compound	symmetry	functional	result
CaAsBO5	C2/c	ML-r2SCAN shifted to the HSE06 gap	absorption coefficient at 589 nm from direct transitions 0.0 per μm
SrCaAuSb	F-43m	ML-r2SCAN+rVV10 and r2SCAN	(e31,f²/ε)_max 0.04 GPa
Ba2Ag3Zn	Cm	ML-r2SCAN	second-order elastic constant C12 28 GPa
YTiAuZn	F-43m	ML-r2SCAN	second-order elastic constant C44 39.2 GPa